ML estimates (not calculations)

ML-DD-r2SCANH with spin-orbit coupling run on YIn₄BiO₉ (P6₁, #169) finished: estimated band gap Eg = 4.0 eV
ML-HSE06 hybrid DFT run on double perovskite Sm₂CoMnO₆ (remark: 4f levels left out) finished: estimated band gap Eg = 2.7 eV